These calculated values have been blurred a little, so none is exact

Q: What does approximate HSE06 give for S at a site normally held by As with N at a site normally held by As as its nearest neighbour in zinc-blende GaAs (remark: the host may rearrange around N_As–S_As(-1))?
A: The transition level below conduction band (+1/-1) is -0.32 eV.

Task: estimate the approximate HSE06 result for the N_O-Sr_Hf pair in Hf0.5Zr0.5O2 in hafnia's polar orthorhombic form, with Hf and Zr in alternate (001) planes (remark: the host may rearrange around N_O–Sr_Hf(+3)).
Answer: depth of the +3/+2 level below the CBM 5.3 eV

Task: estimate the approximate HSE06 result for a H interstitial beside Zr replacing an Y atom in cubic Y2O3.
Answer: transition level below conduction band (0/-1) 0.26 eV

Q: What does approximate HSE06 give for a complex of substitutional Y on the Ca sublattice and an extra, interstitial H atom in fluorite CaF2 (remark: the host may rearrange around Y_Ca–H_i(-1); the host may rearrange around Y_Ca–H_i(-2))?
A: The distance of the -1/-2 level below the conduction band is -0.1 eV.

Task: estimate the approximate HSE06 result for Ag on Zn's site next to Li on Zn's site in wurtzite ZnO (space group P63mc).
Answer: E_C − ε(-1/-2) 1.04 eV

Task: estimate the approximate HSE06 result for Au on the Si site paired with Sn substituting for Si in Si-I.
Answer: CBM-referenced depth of ε(+1/0) 0.87 eV

Q: What does approximate HSE06 give for a complex of Ti on the Zr sublattice and Mg at a site normally held by Zr at nearest-neighbour separation in monoclinic ZrO2?
A: The depth of the 0/-2 level below the CBM is 4.07 eV.

Task: estimate the approximate HSE06 result for a complex of one In atom in place of a host Ga atom and the V_Ga defect at nearest-neighbour separation in monoclinic Ga2O3 (remark: In_Ga–v_Ga(-3) may not be converged; In_Ga–v_Ga can rearrange into a lower defect).
Answer: depth of the -2/-3 level below the CBM 2.11 eV

Task: estimate the approximate HSE06 result for a nearest-neighbor pair of N substituting for O and C in place of one O atom in HfO2 (space group Pca21).
Answer: +3/+1 level below the conduction band minimum 2.57 eV

Q: What does approximate HSE06 give for the Al_Si-Li_i complex in α-quartz SiO2 (remark: some electrons of Al_Si–Li_i(-2) may be the host's own)?
A: The transition level below conduction band (0/-2) is -0.02 eV.

Task: estimate the approximate HSE06 result for Fe on Ga's site next to Sc on Ga's site in wurtzite GaN.
Answer: 0/-1 transition level relative to the CBM (downward) 0.24 eV

Q: What does approximate HSE06 give for a complex of a Si atom occupying a C site and a vacant C site in cubic diamond (C)?
A: The E_C − ε(0/-1) is 3.84 eV.